* stack with a mixed oxide of zirconium (75%) and yttrium (25%) between amorphous SiO2 and amorphous HfO2: ML-r2SCAN meta-GGA (remark: a learned potential made the glass; this method failed a lab check; the HfO2 is largely crystalline) Vth change -0.152 V
* amorphous SiO2/HfO2 with an oxide layer of 75% Pr and 25% Zr: ML-r2SCAN meta-GGA (remark: a learned potential made the glass; this method failed a lab check; the HfO2 is largely crystalline) Vth change -0.493 V
* stack with a mixed oxide of phosphorus (75%) and aluminum (25%) between amorphous SiO2 and amorphous HfO2: ML-r2SCAN meta-GGA (remark: a learned potential made the glass; this method failed a lab check; the HfO2 is largely crystalline) Vth change -0.281 V
* amorphous SiO2/HfO2 with an oxide layer of 75% Dy and 25% U: ML-r2SCAN meta-GGA (remark: a learned potential made the glass; this method failed a lab check; the HfO2 is largely crystalline) Vth change -0.263 V